{"compound": "amorphous Al0.62Ti0.36Mg0.02O1.67", "method": "ML-r²SCAN with HSE06's shift", "remark": "a learned potential made the glass; this method failed a lab check", "predicted Tauc optical gap [eV]": 4.28}
{"compound": "amorphous Ta73Si16Y11 oxide", "method": "ML-r²SCAN with HSE06's shift", "remark": "a learned potential made the glass; this method failed a lab check", "predicted Tauc optical gap [eV]": 4.82}
{"compound": "amorphous Al50Si50 oxynitride with 48% N", "method": "ML-r²SCAN with HSE06's shift", "remark": "a learned potential made the glass; this method failed a lab check", "predicted Tauc optical gap [eV]": 5.01}
{"compound": "amorphous Zr69Al17Li14 oxide", "method": "ML-r²SCAN with HSE06's shift", "remark": "a learned potential made the glass; this method failed a lab check", "predicted Tauc optical gap [eV]": 5.26}
{"compound": "amorphous Al86P14 oxide", "method": "ML-r²SCAN with HSE06's shift", "remark": "a learned potential made the glass; this method failed a lab check", "predicted Tauc optical gap [eV]": 5.98}
{"compound": "amorphous Ti0.34Hf0.34Sr0.32O1.68", "method": "ML-r²SCAN with HSE06's shift", "remark": "a learned potential made the glass; this method failed a lab check", "predicted Tauc optical gap [eV]": 4.57}
{"compound": "amorphous B0.71Y0.15Al0.14O1.5", "method": "ML-r²SCAN with HSE06's shift", "remark": "a learned potential made the glass; this method failed a lab check", "predicted Tauc optical gap [eV]": 6.90}
{"compound": "amorphous Al0.53Si0.38K0.09O1.6", "method": "ML-r²SCAN with HSE06's shift", "remark": "a learned potential made the glass; this method failed a lab check", "predicted Tauc optical gap [eV]": 6.11}
{"compound": "amorphous La61Si17Nb12Sr10 oxide", "method": "ML-r²SCAN with HSE06's shift", "remark": "a learned potential made the glass; this method failed a lab check", "predicted Tauc optical gap [eV]": 4.85}
{"compound": "amorphous Sb38Zr34Hf28 oxide", "method": "ML-r²SCAN with HSE06's shift", "remark": "a learned potential made the glass; this method failed a lab check", "predicted Tauc optical gap [eV]": 4.30}
{"compound": "amorphous Te0.34S0.66", "method": "ML-r²SCAN with HSE06's shift", "remark": "a learned potential made the glass; this method failed a lab check", "predicted Tauc optical gap [eV]": 1.10}
{"compound": "amorphous Si85Zr15 oxynitride with 55% N", "method": "ML-r²SCAN with HSE06's shift", "remark": "a learned potential made the glass; this method failed a lab check", "predicted Tauc optical gap [eV]": 3.73}